Calculated results with some random noise added

| crystal | space group | system | method | remark | result |
|---|---|---|---|---|---|
| HfO2 | Pca21 | Sr on Hf's site next to Sr on Hf's site | approximate HSE06 hybrid DFT | the host may rearrange around Sr_Hf–Sr_Hf(+2) | (0/+2) charge transition level below the CBM 5.11 eV |
| BeO | P6$_3$mc | vacancy-assisted diffusion of substitutional fluorine on oxygen sites, wurtzite, charge state +1 | approximate r2SCAN meta-GGA | At the highest saddle the closed shell isn't the lowest electronic state | migration energy for two-dimensional diffusion in the (0 0 1) plane 5.56 eV |